Machine-learning estimates, not calculations

When hexagonal Nb₂GaC(0001) on cubic LaSn₃(111) is calculated with estimated r2SCAN+rVV10, the work of separation is 3.15 J m-2.